Crystal, Space group, Functional, Drude plasma frequency [eV]
WRe3ON7H4, "P3m1, trigonal", ML-r²SCAN+rVV10, 1.80
Ca6Cu2Zn, "Immm, orthorhombic", ML-DFT (r2SCAN), 2.64